About these data: all values are estimated by a machine-learned model of the named method and are neither calculated nor measured. Some random noise has been added.

For one S atom in place of a host Ge atom next to Mn occupying one Si site in SiGe, ordered as zinc blende (the real alloy is random), the neutral complex binding energy expected from estimated HSE06 is 2.5 eV.
Going by estimated HSE06, the neutral binding energy (referenced to the two isolated neutral defects, positive if pairing is favoured) for the 1NN complex of the Au interstitial with the N_O substitutional defect in rock-salt MgO should be about 1.6 eV.
Result for the C_i defect paired with one Au atom in an interstitial position at nearest-neighbour distance in ZrSiO4, estimated HSE06 level, pair binding strength (energy by which the neutral pair lies below its separate neutral constituents): 1.9 eV.
With exchange and correlation described by estimated HSE06, the binding energy (separated minus paired, all defects neutral) for SiGe containing the Zn-on-Ge substitution and Sb on the Ge sublattice as nearest neighbours is 1.2 eV.
The table lists the estimated HSE06 total association energy (energy released when the vacancy and all dopants come together, all species neutral) for a vacancy whose nearest neighbours include one P and three As in silicon as about 7.42 eV.
The estimated r2SCAN value of the dopant segregation energy for F at an interstitial site in the interfacial region of WNi4/Si(111) (remark: an idealized interface) is -1.7 eV.
Estimated r2SCAN+rVV10 puts the work of separation (relaxed, with the impurity staying on whichever surface gives the lower energy) for Ag(111) on Ca-ended orthorhombic perovskite-type CaTiO3(010) with an amount of C equivalent to 0.20 ML where the two meet (remark: this method failed a lab check: a work of adhesion's change between two substrates) at 0.9 J/m2.
Our estimated r2SCAN estimate of the best-site segregation energy (interface minus semiconductor interior) for the Nb3Pt (relaxed from COD 1538015)/Si(001) interface with a single Na interstitial (remark: an idealized interface) is -1.34 eV.
